Properties predicted by machine learning (not simulated directly):

compound & symmetry & system & theory & remark & result \\
\hline
tetragonal Mg₄CdSe₅ & I4̄m2 & Cd_Se center & ML-DD-RSH-CAM & further charges may be stable & (0/−) defect level above the top of the valence band 3.66 eV \\
tetragonal Rh₄In₃Ga(110) surface & P4/mmm & - & an ML model of the study of adsorption in HSE06+D4 (starting from r²SCAN's structures) & - & hydrogen adsorption energy E_ads at the HSE06-D4 level -0.65 eV \\
monoclinic Ca₄Zn₉Fe₃Rh₂(010) surface & C2/m & - & ML-PBEsol & - & surface energy σ 1.19 J/m2 \\
rhombohedral La₃Pd₈Cu & R3m & - & ML-r2SCAN & - & compression modulus 117 GPa \\
rhombohedral Al₃In₇AsP₉ & R3m & 300 K & ML-r²SCAN+rVV10 & - & isotope-pure lattice thermal conductivity (LTC) 27.0 W m⁻¹ K⁻¹ \\
MgPtGe2 & Cmcm & (130) surface & ML-PBEsol & - & E_vac − EF 4.26 eV \\
tetragonal ZrRuZn₄ & P4mm & - & ML-r2SCAN & - & room-temperature resistivity 26.7 μΩ-cm \\
amorphous Al31Mo27La22Sr20 oxynitride with 43% N & - & - & ML-r²SCAN+rVV10 & a learned potential made the glass & Young modulus 85 GPa \\
glassy Ta-Zn-O (cation ratio Ta:Zn = 63:37) & - & - & ML-r²SCAN+rVV10 & a learned potential made the glass & formation energy E_f -2.67 eV/atom \\
cubic Zr₃AlN & Pm3̄m & one aluminum and one zirconium atom with their lattice sites swapped, charge: 0 & ML-r2SCAN & - & energy cost of swapping two nearby atoms 1.72 eV \\
monoclinic GaAl₂As₃ & Cc & Ni_As center, growth conditions most conducive to defect formation & ML-r²SCAN with HSE06 band edges & further charges may be stable & midgap formation energy 2.19 eV \\
β-Co (110)/ScF₃ (110) interface & - & - & ML-r²SCAN+rVV10 & this method failed a lab check & interfacial work of separation 0.81 J/m2 \\
orthorhombic Sr₅Sc₆O₁₄ & Cmc2₁ & - & ML-r2SCAN & - & conduction-band effective mass 1.02 m_0 \\
La in Al at 800 K & - & - & ML-r2SCAN & - & free energy of solute segregation to grain boundaries -1.79 eV \\
rhombohedral barium titanium oxide(112̄0) surface & R3m & from the bulk band edges & ML-HSE06 & - & ionization potential (IP) 6.94 eV \\
Hf₃AlN (001) contact on TlInTe₂ (110) & - & - & ML-r²SCAN+rVV10 with HSE06 band edges & this method failed a lab check & Schottky barrier Φn 0.01 eV \\
tetragonal AgInSi₂As₄(121) surface & I4̄ & - & ML-r2SCAN & - & ionization potential (IP) 5.22 eV \\
tetragonal K₂Mg₇Sn₂Sb₈(001) surface & P4̄m2 & - & ML-r²SCAN+rVV10 & - & ionization potential (IP) 2.36 eV \\
orthorhombic La₄MnWO₇(201) surface & Cmme & - & ML-r2SCAN & - & ionization potential (IP) 2.78 eV \\
trigonal SrIn₂O₆ & P3̄1m & - & ML-r2SCAN & - & average linear thermal expansion coefficient at room temperature 7.3 ppm/K \\
cubic W₃Ir(100) surface & Pm3̄n & - & ML-r2SCAN & - & E_vac − EF 4.69 eV \\
glassy gallium-germanium-selenium (12 at.% Ga, 32 at.% Ge and 56 at.% Se) & - & - & an ML model of a learned potential & - & specific mass 4.63 g/cm^3 \\
amorphous Si77Sc23 oxide & - & - & an ML model of a learned potential & - & specific mass 2.44 g/cm^3 \\
In2PdGa & P4/mmm & - & ML-r2SCAN & - & predicted band gap 0.00 eV \\
orthorhombic SrSn₂F₁₁ & Cmmm & V_F center & ML-r²SCAN with HSE06 band edges & further charges may be stable & (+/0) defect level above the top of the valence band 3.45 eV \\
Ca0.5Pb0.5GeO3/LaInO3 on Ba0.5Sr0.5ZrO3(001) & - & - & an ML model of a dielectric-dependent hybrid + spin-orbit coupling & this method failed a lab check & valence band discontinuity ΔEv (positive if higher in the first layer) 0.73 eV \\
VB₂/Si (111) contact, with C segregated at the interface & - & - & ML-r²SCAN with HSE06 band edges & this method failed a lab check & Schottky barrier Φn 0.58 eV \\
a-Y₀.₇La₀.₃O₁.₅/4H-SiC interface & - & - & ML-r²SCAN with hybrid band edges & a learned potential made the glass; this method failed a lab check & conduction band offset (insulator relative to the semiconductor) -0.06 eV \\
tetragonal La₃Hf₃Sc₃N₇ & P4/mmm & - & ML-r2SCAN & - & average linear thermal expansion coefficient at room temperature 7.0 ppm/K \\
tetragonal Cs₄Sc₆Ir₃O₁₆ & P4̄m2 & - & ML-r2SCAN & - & ΔEf -2.52 eV/atom \\
Ru₃Zr/a-SiO₂ interface & - & - & ML-r2SCAN & a learned potential made the glass & unrelaxed work of separation 1.69 J/m2 \\
Pnna GeAsSe(001) on F-43m LuNiSb(110) & - & - & ML-r²SCAN+rVV10 with HSE06 band edges & - & valence band discontinuity ΔEv (positive if higher in the film) -1.20 eV \\